Task: estimate the ML-r²SCAN with HSE06 band edges result for a BePd contact to AlAs (110) (remark: this method failed a lab check).
Answer: electron barrier 0.87 eV